Compound, Method, Remark, Result
β-Ga2O3/β-Al0.25Ga1.75O3 on β-Al1.25Ga0.75O3(001), an ML model of a dielectric-dependent hybrid with spin–orbit coupling, this method failed a lab check, valence band offset of β-Ga2O3 with respect to β-Al0.25Ga1.75O3 0.0 eV
interface of β-AlIn0.25Ga0.75O3 with β-Al1.25In0.25Ga0.5O3 on a (−201) β-Ga2O3 substrate, an ML model of a dielectric-dependent hybrid with spin–orbit coupling, this method failed a lab check, valence band offset of β-AlIn0.25Ga0.75O3 with respect to β-Al1.25In0.25Ga0.5O3 0.1 eV
interface of Sr0.5Pb0.5TiO3 with Sr0.5Pb0.5Hf0.75Sn0.25O3 on a (001) BiAl0.75Lu0.25O3 substrate, an ML model of a dielectric-dependent hybrid with spin–orbit coupling, this method failed a lab check, valence band offset of Sr0.5Pb0.5TiO3 with respect to Sr0.5Pb0.5Hf0.75Sn0.25O3 0.3 eV
interface of LaGaO3 with KTa0.5Nb0.5O3 on a (001) SrZrO3 substrate, an ML model of a dielectric-dependent hybrid with spin–orbit coupling, this method failed a lab check, valence band offset of LaGaO3 with respect to KTa0.5Nb0.5O3 -0.2 eV